K(110) on Ta2Si(101) (CuAl2 structure) | ML-r2SCAN+rVV10 (remark: this method failed a lab check) | work of separation: 1.10 J/m²
PtSi(111) (MnP type)/Ca(111) interface | ML-r2SCAN+rVV10 (remark: this method failed a lab check) | work of separation: 2.62 J/m²
ZnWO₄(010) (wolframite type)/Re(0001) interface | ML-r2SCAN+rVV10 (remark: this method failed a lab check) | work of separation: 1.32 J/m²
Cr(110) on Sb2O3(100) (valentinite structure) | ML-r2SCAN+rVV10 (remark: this method failed a lab check) | work of separation: 0.96 J/m²
MgWO₄(010) (wolframite type)/AgMg(110) interface | ML-r2SCAN+rVV10 (remark: this method failed a lab check) | work of separation: 0.71 J/m²
VSi₂(112̄1) (C40 type)/Cr(110) interface | ML-r2SCAN+rVV10 (remark: this method failed a lab check) | work of separation: 4.08 J/m²
Ag(111) on BeO(10−10) (wurtzite structure) | ML-r2SCAN+rVV10 (remark: this method failed a lab check) | work of separation: 0.55 J/m²
MgF₂(110) (rutile type)/K(110) interface | ML-r2SCAN+rVV10 (remark: this method failed a lab check) | work of separation: 0.44 J/m²
YPO₄(100) (zircon type)/Pd(111) interface | ML-r2SCAN+rVV10 (remark: this method failed a lab check) | work of separation: 0.86 J/m²
W₂C(111) (ζ-Fe2N type)/Pt(001) interface | ML-r2SCAN+rVV10 (remark: this method failed a lab check) | work of separation: 4.58 J/m²
S-terminated Ti₂SC(0001) (211 MAX type)/Pt(001) interface | ML-r2SCAN+rVV10 (remark: this method failed a lab check) | work of separation: 2.35 J/m²
Pd(111) on Sn-ended Zr2SnC(0001) (211 MAX structure) | ML-r2SCAN+rVV10 (remark: this method failed a lab check) | work of separation: 3.68 J/m²
TaSi₂(112̄1) (C40 type)/Tl(0001) interface | ML-r2SCAN+rVV10 (remark: this method failed a lab check) | work of separation: 1.39 J/m²
MoN(0001) (δ-MoN type)/CoAl(110) interface | ML-r2SCAN+rVV10 (remark: this method failed a lab check) | work of separation: 3.42 J/m²
KCl(001) (rock salt type)/Al(001) interface | ML-r2SCAN+rVV10 (remark: this method failed a lab check) | work of separation: 0.22 J/m²
Sr-terminated SrHfO₃(101) (orthorhombic perovskite type)/Re(0001) interface | ML-r2SCAN+rVV10 (remark: this method failed a lab check) | work of separation: 1.07 J/m²
Co(0001) on W2C(111) (ζ-Fe2N structure) | ML-r2SCAN+rVV10 (remark: this method failed a lab check) | work of separation: 3.82 J/m²
LaScO₃(010) (orthorhombic perovskite type)/In(101) interface | ML-r2SCAN+rVV10 (remark: this method failed a lab check) | work of separation: 1.19 J/m²
Nb-terminated NbB₂(0001) (aluminium diboride type)/Ag(001) interface | ML-r2SCAN+rVV10 (remark: this method failed a lab check) | work of separation: 3.21 J/m²
B-terminated Ta₂B(001) (CuAl2 type)/Al(001) interface | ML-r2SCAN+rVV10 (remark: this method failed a lab check) | work of separation: 3.36 J/m²
Zr-terminated Zr₂SnC(0001) (211 MAX type)/Ag(001) interface | ML-r2SCAN+rVV10 (remark: this method failed a lab check) | work of separation: 3.14 J/m²
Zn(0001) on ZrC(001) (rock salt structure) | ML-r2SCAN+rVV10 (remark: this method failed a lab check) | work of separation: 1.71 J/m²
B-terminated ReB₂(0001) (rhenium diboride type)/W(110) interface | ML-r2SCAN+rVV10 (remark: this method failed a lab check) | work of separation: 4.86 J/m²
TiC(110) (rock salt type)/Ni(111) interface | ML-r2SCAN+rVV10 (remark: this method failed a lab check) | work of separation: 4.81 J/m²